ML-r²SCAN predicts that SiV₆Se₈ (R-3, rhombohedral) has a plasma frequency of 0.87 eV. ML-r²SCAN gives La₈CoNiPt₂ (Cmmm, orthorhombic) a plasma frequency of 2.46 eV. ML-r²SCAN gives SrRhAl₄ (Pmma, orthorhombic) a plasma frequency of 3.79 eV. ML-r²SCAN gives Co₁₀Si₆F (I-42m, tetragonal) a plasma frequency of 1.88 eV.